Estimates, from a fitted model

# ML-estimated polycrystalline bulk modulus [GPa]; ML-estimated melting point [K]
Ga₃I: 30.8 608
CrN₀.₇₇₆O₀.₁₉₄: 243 2078
Ti6GePdO4: 184 2000
CaNiO₆Sn₂: 159 2072
Na₂O₅VZr: 93 1712
Ti₅Sn₂.₉₅Os₀.₀₅: 110 1849
Ge₅S₇: 20.2 811
EuNi3S4: 85 1414
Te2Bi: 34.0 845
Cl₉HS₂W₂: 10.9 382
AlCr₃O₆: 228 2433
Ir₀.₉₁Se₁.₇Te₀.₃: 110 1460
YRh₃B₀.₁₇C₀.₈₃: 200 1772
InNaS₆Si₂: 31.5 1104
Ir₁₈O₂₈Sc₅: 260 1862
MgNi3N: 159 1372
Hf₃Mg₃Rh: 90 1331
B₃HoO₉Sr₃: 80 1761
Fe4Se0.75Te2.25S: 39.7 1236
Ta₃.₇₃Nb₁.₂₇Si₃: 219 2785
As₂O₃Ti₃: 109 1657
Ti₃Si₀.₂₁Ge₀.₇₉C₂: 182 2467
VN₁.₈Cl₀.₂: 94 1457
NiS₃W: 60 1353
Al₂CaPt: 85 1583
Na₂O₁₃Tm₃Yb₅: 127 2305
calcium monohydride (CaH): 37.0 1081
CaFe₄Sn₁₂: 80 981
Nb0.24Mo0.76B2 (P6/mmm): 280 2745
MnN₄SiTi₆: 215 2372
Rh₃Sn₇: 123 1330
CS₃Zn: 29.1 757